These calculated values have been blurred a little, so none is exact

Calculations on P on Ge's site next to Sb on Ge's site in α-Ge with approximate HSE06 yield a distance of the +2/0 level below the conduction band of 0.51 eV.

Calculations on substitutional Al on the Si sublattice next to Cl at a C site in 4H-SiC with approximate HSE06 yield a +1/0 transition level relative to the CBM (downward) of 0.31 eV.

With approximate HSE06, we obtain for a missing Al atom beside a Mg_Al substitution in wurtzite AlN [P63mc] (remark: Mg_Al–v_Al(+2) can rearrange into a lower defect; the host may rearrange around Mg_Al–v_Al(+2); Mg_Al–v_Al can rearrange into a lower defect) a +2/0 level below the conduction band minimum of 5.36 eV.

With approximate HSE06, we obtain for the B-on-N substitution and an extra H atom between lattice sites side by side in hexagonal BN an energy of the 0/-1 transition below the conduction band bottom of 2.64 eV.

With approximate HSE06, we obtain for the Be_Ga-Ca_Ga pair in beta-Ga2O3 a ε(-1/-2) measured down from the conduction band edge of 2.08 eV.

With approximate HSE06, we obtain for a complex of Ga on the In site and a N atom occupying an O site in bixbyite In2O3 [Ia-3] a +3/+2 transition level relative to the CBM (downward) of 1.81 eV.

Calculations on a vacancy of Ca next to interstitial F in fluorite CaF2 with approximate HSE06 (remark: the host may rearrange around v_Ca–F_i(+1)) yield a +1/0 level below the conduction band minimum of 8.86 eV.